Estimates, from a fitted model

For each compound: ML-estimated volume per atom [Å³ per atom]; ML-estimated incompressibility [GPa]
Sr₉Sc₈O₂₄: 14.14, 120
RbCuN (I4/mmm): 22.3, 33.3
GaSb₂SeBr₁₃: 34.5, 9.9
KAsO₆: 15.35, 24.3
Cd3H4Se2O11 (C2/c): 11.90, 51
Lu₂Mg₂O₅: 11.76, 153
TbCo₂Ge: 15.67, 129
Rb₆HgSe₄ (P6₃mc, #186): 37.2, 18.9
LuNdO₆Sr₂: 15.31, 119
MnH₁₀C₄: 8.66, 15.5
WSO6: 13.87, 30.7
YHoSe₃: 25.6, 66
Na2RuO8: 14.13, 24.5
K₂ZnSn: 35.6, 17.7
RbSnBr4: 36.7, 10.8
InBi₂Se₄Cl (C2/m, #12): 26.5, 39.4
EuAl20F2: 17.84, 76
RhI₉N₃F₃: 30.6, 11.4
Cu₂MoO₄ (P1, #1): 13.35, 63
Mg0.96Cu0.04Ti2S5: 19.30, 71
Sr₀.₇₅Ba₀.₂₅BPO₅: 12.02, 94
Cs₇Mg₃Si₂O₃F₁₅: 18.28, 36.0
BaCsAsS₃: 31.6, 20.1
Cs₄KCoSO₆F: 20.9, 30.6